1. CH8AsN3O4 (P21/c), Yb dopant on a H site (Yb_H): ML-DD-RSH-CAM (remark: further charges may be stable) charge-state transition level (0/1−) referenced to the VBM 7.11 eV